Rough figures, taken from calculations and perturbed at random.

Next is Ta migration by the vacancy mechanism in Ag (Fm-3m, fcc, on Ag's site, paired with a vacancy of Ag) (remark: The lowest form has the vacancy as far from the guest as the definition allows, so they may repel, and be kept together only by the definition), where approximate DFT-r2SCAN puts the vacancy formation energy at about 0.80 eV.
According to approximate DFT-r2SCAN, the vacancy formation energy for Ti migration by the vacancy mechanism in Nb (Im-3m, bcc, on Nb's site, paired with a vacancy of Nb) equals 3.09 eV.
Modelling migration of the Zr_{Au}–v_{Au} pair in Au with approximate DFT-r2SCAN, one finds that the vacancy formation energy is about 0.69 eV.
System: migration of the Ru_{Ir}–v_{Ir} pair in Ir; functional: approximate DFT-r2SCAN; vacancy formation energy: 1.29 eV.
Estimated vacancy formation energy for Cu migration by the vacancy mechanism in Al (Fm-3m, fcc, on Al's site, paired with a vacancy of Al) (approximate DFT-r2SCAN): about 0.5 eV.
Note that the approximate DFT-r2SCAN vacancy formation energy for migration of the Cu_{Pt}–v_{Pt} pair in Pt is about 0.88 eV.
Question: For migration of the Ni_{Mo}–v_{Mo} pair in Mo, what is the vacancy formation energy in approximate DFT-r2SCAN? Answer: about 3.4 eV.
The vacancy formation energy obtained with approximate DFT-r2SCAN for migration of the Mo_{Pt}–v_{Pt} pair in Pt is 0.48 eV.
For migration of the Pt_{Ni}–v_{Ni} pair in Ni, approximate DFT-r2SCAN gives the vacancy formation energy as about 1.48 eV.
When migration of the Co_{Ti}–v_{Ti} pair in hcp Ti (#194) (remark: The search reached its limit of time before it had tried every likely hop, so a lower path is likelier than usual) is treated with approximate DFT-r2SCAN, the vacancy formation energy is 2.38 eV.
In this work, the vacancy formation energy for migration of the W_{Ag}–v_{Ag} pair in Ag (remark: The lowest form has the vacancy as far from the guest as the definition allows, so they may repel, and be kept together only by the definition) at the approximate DFT-r2SCAN level is about 0.81 eV.
The approximate DFT-r2SCAN vacancy formation energy for migration of the Ag_{Al}–v_{Al} pair in Al is about 0.39 eV.
For migration of the Si_{Ti}–v_{Ti} pair in hcp Ti (#194), the approximate DFT-r2SCAN vacancy formation energy is about 2.26 eV.
